Surrogate-model predictions

Im-3m Na(110) on Pnma SrSnO3(001)
functional: ML-r²SCAN+rVV10
remark: this method failed a lab check: work of separation
interface separation energy: 1.43 J/m²

Nb5Se4(100) deposited on Mn5Ge3(10-10)
functional: ML-r²SCAN+rVV10
interface separation energy: 1.11 J/m²

P213 CoSi(110) on F-43m TiPtSn(110)
functional: ML-r²SCAN+rVV10
remark: this method failed a lab check: work of separation
interface separation energy: 3.52 J/m²

TiRe(111) deposited on PdCu3(111)
functional: ML-r²SCAN+rVV10
interface separation energy: 3.75 J/m²

PtSi(210) covered by Zn(0001)
functional: ML-r²SCAN+rVV10
remark: this method has passed no lab check, and failed one on pairs that react
work of interfacial separation per unit area: 1.72 J/m²

Y2C(10-14) deposited on Cs2S3(110)
functional: ML-r²SCAN+rVV10
remark: this method failed a lab check: work of separation
interface separation energy: 1.51 J/m²

Ni3C(11-23) deposited on AgScSe2(10-14)
functional: ML-r²SCAN+rVV10
remark: this method failed a lab check: work of separation
interface separation energy: 1.84 J/m²

hexagonal NbN(10-12) deposited on InSb(100)
functional: ML-r²SCAN+rVV10
remark: this method failed a lab check: work of separation
interface separation energy: 2.41 J/m²

WC(10-10) deposited on ThNi2(10-10)
functional: ML-r²SCAN+rVV10
interface separation energy: 4.55 J/m²

Ir(100) deposited on Zr5Si3(0001)
functional: ML-r²SCAN+rVV10
interface separation energy: 5.31 J/m²

TiSi2(010) [Fddd] deposited on hexagonal Co(10-11)
functional: ML-r²SCAN+rVV10
interface separation energy: 3.59 J/m²

HfC(100) deposited on SrTe(100)
functional: ML-r²SCAN+rVV10
remark: this method failed a lab check: work of separation
interface separation energy: 0.56 J/m²

Ru(10-10) deposited on PtP2(110)
functional: ML-r²SCAN+rVV10
remark: this method failed a lab check: work of separation
interface separation energy: 3.73 J/m²

KMgF3(110) deposited on Sr3As4(010)
functional: ML-r²SCAN+rVV10
interface separation energy: 0.75 J/m²

MgAu(111) deposited on Co2FeAl(110)
functional: ML-r²SCAN+rVV10
interface separation energy: 2.62 J/m²

P63/mmc La(0001) on C2/c Cu6Sn5(001)
functional: ML-r²SCAN+rVV10
interface separation energy: 2.46 J/m²

Cd(0001) deposited on InF3(0001)
functional: ML-r²SCAN+rVV10
remark: this method failed a lab check: work of separation
interface separation energy: 0.63 J/m²

P63/mmc Sm(0001) on Fm-3m KCl(110)
functional: ML-r²SCAN+rVV10
remark: this method failed a lab check: work of separation
interface separation energy: 0.42 J/m²

Pt(100) deposited on NaMgAs(101)
functional: ML-r²SCAN+rVV10
remark: this method failed a lab check: work of separation
interface separation energy: 2.03 J/m²

DyH2(110) deposited on cubic GaN(110)
functional: ML-r²SCAN+rVV10
remark: this method failed a lab check: work of separation
interface separation energy: 1.91 J/m²

ZnSnAs2(110) deposited on Li2Se(110)
functional: ML-r²SCAN+rVV10
interface separation energy: 1 J/m²

TiGa3(001) deposited on rhombohedral GeTe(11-20)
functional: ML-r²SCAN+rVV10
remark: this method failed a lab check: work of separation
interface separation energy: 1.31 J/m²

Ag2F(01-11) deposited on RbErS2(10-14)
functional: ML-r²SCAN+rVV10
remark: this method failed a lab check: work of separation
interface separation energy: 0.9 J/m²

Ir(111) on La2SiO5(−101) (X1 oxyorthosilicate structure)
functional: ML-r²SCAN+rVV10
remark: this method failed a lab check: a work of adhesion's change between two substrates
work of interfacial separation per unit area: 1.27 J/m²